Machine-learning estimates, not calculations

silicon, Pd-on-Si substitution as a nearest neighbour of Ge on the Si sublattice / ML-predicted HSE06 / binding energy (positive if they attract) (between neutral defects) 0.1 eV
2H-WSe2, substitutional germanium on the tungsten sublattice paired with a Ni_i interstitial / estimated HSE06 / neutral-state association energy 1.16 eV
bixbyite In2O3, 1NN complex of interstitial N with an extra Cu atom between lattice sites / estimated HSE06 / binding energy (positive if they attract) (Cu_i(+2) + N_i(+2) → Cu_i–N_i(+4)) -1.15 eV
wurtzite GaN, nearest-neighbour pair of Sn on the Ga sublattice and Cl substituting for N / ML-predicted HSE06 / binding energy of the +1 complex 0.42 eV
baddeleyite-type HfO2, W_Hf-Li_i pair / ML-predicted HSE06 / binding energy evaluated at the host's own trapped hole's level -0.2 eV
β-Ga2O3, nearest-neighbor pair of a fluorine atom at an interstitial site and chlorine substituting for oxygen / ML-HSE06 / binding energy (positive if they attract) (Cl_O(+1) + F_i(-1) → Cl_O–F_i(0)) 0.88 eV
CuAu-I ordered InGaAs2, fluorine replacing an arsenic atom next to tin replacing an indium atom, an ordered alloy / estimated HSE06 (remark: shallow levels aren't counted) / energy of the +1/-1 transition below the conduction band bottom 0.01 eV
4H-SiC, N at an interstitial site in the first coordination shell of substitutional Pd on the C site / estimated HSE06 / charge-conserving binding energy for Pd_C(+1) + N_i(+1) → Pd_C–N_i(+2) 1.11 eV
hexagonal La2O3, substitutional Ti on the La site and substitutional Si on the La site on neighbouring sites / ML-estimated HSE06 / binding energy (positive if they attract) (Si_La(+1) + Ti_La(-1) → Si_La–Ti_La(0)) 0.49 eV
diamond-cubic Ge, interstitial nickel beside tellurium on the germanium site / ML-predicted HSE06 / binding energy (positive if they attract) (Fermi level at the valence band's top) -0.08 eV
germanium oxide [P4_2/mnm, no. 136], interstitial vanadium diffusion, rutile, +2 charge state / ML-DFT-HSE06 / migration barrier 1.26 eV
monoclinic ZrO2, vacancy-assisted Fe on Zr sites (with V_Zr) carrying total charge -4 / ML-r2SCAN / migration enthalpy 2.4 eV
ZnTe, Zn-site Sc with an adjacent Zn vacancy carrying total charge -1, zinc-blende / surrogate HSE06 / activation energy for migration 1.39 eV
α-quartz SiO2, Ag substituting for Si with Ga occupying one Si site as its nearest neighbour / estimated HSE06 / binding energy for E_F pinned at the conduction band's bottom -2.12 eV
GaP [F-43m], I on P moving with a neighbouring V_P in charge state +1, zinc-blende / ML-estimated r2SCAN / rate-limiting migration barrier 3.07 eV
wurtzite ZnO [P63mc], Ta at a site normally held by Zn paired with the Ga-on-Zn substitution at nearest-neighbour distance / estimated HSE06 / binding energy of the complex formed via Ga_Zn(+1) + Ta_Zn(+3) → Ga_Zn–Ta_Zn(+4) -1.26 eV
β-Si3N4, Fe_Si substitution next to a gallium atom occupying a silicon site / ML-HSE06 (remark: shallow levels aren't counted) / -1/-2 level relative to the VBM 1.88 eV
tetragonal rutile SnO2, Ta atom occupying a Sn site beside C on the O site / ML-estimated HSE06 / defect-pair binding energy for C_O(+4) + Ta_Sn(+1) → C_O–Ta_Sn(+5) -1.1 eV
MgO, Cl on interstitial sites carrying total charge -1, rock-salt / ML-r2SCAN / hopping barrier for long-range diffusion 1.45 eV
cubic BAs, Te_As substitutional defect as a nearest neighbour of Cl substituting for As / ML-estimated HSE06 / E_B (neutral) 0.36 eV
zinc-blende GaAs, P-on-Ga substitution and the Cu interstitial on neighbouring sites / estimated HSE06 (remark: shallow levels aren't counted) / +3/+1 transition level relative to the CBM (downward) 1.1 eV
wurtzite AlN, chlorine atom occupying a nitrogen site next to the nitrogen vacancy / surrogate HSE06 (remark: shallow levels aren't counted) / energy of the -1/-2 transition above the valence band top 5.6 eV
AlAs [F-43m], vacancy-mediated Ga_Al (V_Al partner) with charge -3, zinc-blende / ML-r2SCAN / diffusion barrier 1.95 eV
SiGe, ordered as zinc blende (the real alloy is random), complex of iodine replacing a germanium atom and interstitial lithium / ML-HSE06 / binding energy in the neutral charge state 0.85 eV
zinc-blende InP, Ba on In's site next to Zr on In's site / estimated HSE06 (remark: shallow levels aren't counted) / energy of the +1/0 transition above the valence band top 0.08 eV
orthorhombic Si2N2O, nearest-neighbor pair of a Na_i interstitial and a K_i interstitial / surrogate HSE06 / binding energy at E_F = the valence band's top -0.56 eV
GaSb [F-43m], B interstitial in charge state 0, zinc-blende / ML-estimated r2SCAN / migration enthalpy 0.79 eV
Hf0.5Zr0.5O2 in hafnia's polar orthorhombic form, with Hf and Zr in alternate (001) planes, Zn_Hf substitution next to a missing O atom / ML-estimated HSE06 / binding energy of the pair in charge state +2 1.38 eV
2H-WS2 [P63/mmc], nearest-neighbor pair of a Zn_W substitution and lithium on the tungsten site / ML-HSE06 / binding energy in the neutral charge state 1.33 eV
Y3Al5O12 [Ia-3d], Sn migration by the interstitial mechanism, garnet, charge +4 / estimated r2SCAN / energy barrier for diffusion (excluding formation) 1.67 eV
zinc-blende BN, single Re atom replacing B with Si occupying one B site as its nearest neighbour / ML-predicted HSE06 (remark: shallow levels aren't counted) / transition level above valence band (+2/+1) 3.02 eV
anatase TiO2, interstitial Ti atom paired with In substituting for Ti at nearest-neighbour distance / ML-estimated HSE06 / binding energy (positive if they attract) (In_Ti(-1) + Ti_i(+2) → In_Ti–Ti_i(+1)) 0.36 eV